{"formula": "amorphous Fe75Ba14Nb11 oxide", "xc": "ML-r²SCAN with HSE06's shift", "remark": "a learned potential made the glass; this method failed a lab check", "estimated Tauc gap [eV]": 4.01}
{"formula": "a-GaAlON (33.1 at.% Ga, 9.9 at.% Al, 42.2 at.% O and 14.8 at.% N)", "xc": "ML-HSE06 hybrid DFT", "remark": "a learned potential made the glass", "estimated gap with tail states [eV]": 3.39}